# ML estimates for possibly hypothetical materials

a-Si$_{14}$Se$_{86}$ | an ML model of a learned potential | density: 3.67 g/cm³
a-Si$_{0.7}$Ta$_{0.22}$Al$_{0.08}$O$_{1.213}$N$_{0.571}$ | an ML model of a learned potential | density: 3.87 g/cm³